ML estimates for possibly hypothetical materials (not simulated directly).

trigonal Pr2O3(0001) grown on tetragonal PdS(101); ML-r²SCAN+rVV10 with HSE06 band edges (remark: 4f levels left out); valence offset (film less substrate) -1.25 eV
LiZr3O (Pm-3m); ML-r2SCAN meta-GGA; bulk modulus 117 GPa
Y(0001)/Hf-terminated SrHfO3(010) stack; ML-r²SCAN+rVV10 with HSE06 band edges; electron barrier 1.03 eV
film of ScNiGa2 on AlGaAs2(110); ML-r2SCAN meta-GGA; interface energy 0.62 J/m²
CaCu2O3 (101) surface (Cmmm), from the bulk band edges; ML-r2SCAN meta-GGA; ionization potential 4.64 eV
glassy B2O3–La2O3–SiO2 (40.8 mol% B2O3, 25.8 mol% La2O3, 33.3 mol% SiO2); ML-r²SCAN with HSE06's shift (remark: a learned potential made the glass; this method failed a lab check); estimated Tauc gap 6.55 eV
amorphous Nd0.7Ta0.3O1.8 on monolayer MoS2; ML-r²SCAN with hybrid band edges (remark: a learned potential made the glass; this method failed a lab check; 4f levels left out); electron barrier 3.26 eV
PbAu2O4 (I41/a); ML-r2SCAN meta-GGA; energy of formation -0.52 eV per atom